# ML estimates for possibly hypothetical materials (not calculations)

| Formula | Functional | Remark | Effective work function [eV] |
|---|---|---|---|
| largely disordered Be3Y/hafnium oxide, with 4.5 O/nm² at the interface | ML-r2SCAN meta-GGA | a learned potential made the glass; this method failed a lab check | 3.40 |
| crystalline Mo3HfC4/zirconia, with 4.5 O/nm² at the interface | ML-r2SCAN meta-GGA | a learned potential made the glass; this method failed a lab check | 4.01 |